Estimated by a model fitted to DFT

3C-carborundum, cobalt at an interstitial site complexed with substitutional sulfur on the carbon site; estimated HSE06 (remark: shallow levels aren't counted); trap level E_t − E_v (3+/2+): 1.8 eV
disilicon dinitride oxide in Cmc21, diffusion of interstitial phosphorus, orthorhombic, neutral; estimated r²SCAN; migration barrier: 0.87 eV
alpha-Al2O3 in R-3c, Sr on Al's site next to interstitial Be; ML-HSE06; E_bind (Sr_Al^- + Be_i^2+ ⇌ (Sr_Al-Be_i)^+, positive means attraction): 1.28 eV
A-lanthanum sesquioxide, chromium at an interstitial site complexed with substitutional fluorine on the oxygen site; surrogate HSE06 (remark: shallow levels aren't counted); trap depth E_c − E_t (+/0): 0.8 eV
ZrO2 in P21/c, Te migration by the vacancy mechanism, monoclinic, on O's site, paired with a vacancy of O, charge +2; ML-predicted r²SCAN; migration barrier: 2.61 eV
lanthanum aluminium oxide in R-3c, diffusion of interstitial tungsten, rhombohedral, +6 charge state; surrogate r²SCAN; migration barrier: 3.63 eV
hafnium(IV) oxide in Pca21, diffusion of interstitial chromium, polar orthorhombic, +2 charge state; ML-r²SCAN; migration barrier: 2.63 eV
wurtzite BeO in P63mc, Se on O's site next to interstitial Li; surrogate HSE06; E_bind (neutral defects, positive means attraction): 0.85 eV
magnesium monoxide, nitrogen at an interstitial site complexed with substitutional strontium on the magnesium site; surrogate HSE06 (remark: shallow levels aren't counted); trap depth E_c − E_t (+/0): 4.18 eV
titanium(IV) oxide in I41/amd, diffusion of interstitial cobalt, anatase, +2 charge state; estimated HSE06; migration barrier: 0.83 eV
zinc blende Si0.5Ge0.5 in F-43m, substitutional strontium on the germanium site complexed with substitutional beryllium on the silicon site, compositionally ordered alloy; ML-estimated HSE06; E_bind (Be_Si^2- + Sr_Ge^2+ + h⁺ ⇌ (Be_Si-Sr_Ge)^+, positive means attraction): 1.97 eV
beta-trisilicon tetranitride in P63/m, substitutional calcium on the silicon site complexed with substitutional boron on the silicon site; ML-estimated HSE06; E_bind (B_Si^0 + Ca_Si^+ ⇌ (B_Si-Ca_Si)^+, positive means attraction): 1.48 eV
elemental silicon, iron at an interstitial site complexed with the vacancy; surrogate HSE06; E_bind (V_Si^0 + Fe_i^+ ⇌ (V_Si-Fe_i)^+, positive means attraction): 1.51 eV
rutile germanium(IV) oxide, substitutional scandium on the germanium site complexed with substitutional gallium on the germanium site; ML-HSE06; E_bind (Ga_Ge^- + Sc_Ge^0 ⇌ (Ga_Ge-Sc_Ge)^-, positive means attraction): 0.24 eV
gallium monophosphide, substitutional titanium on the gallium site complexed with substitutional selenium on the phosphorus site; ML-predicted HSE06; E_bind (neutral defects, positive means attraction): 1.14 eV
diamond-cubic Ge in Fd-3m, N on Ge's site next to interstitial Li; ML-HSE06; E_bind (Fermi level in the middle of the gap, positive means attraction): 0.98 eV